# Neural-network predictions for materials that may not exist

With ML-DFT (r2SCAN), we obtain for a dilute Pd solute in Pt (Fm-3m) an enthalpy of solution from the pure element of -0.21 eV.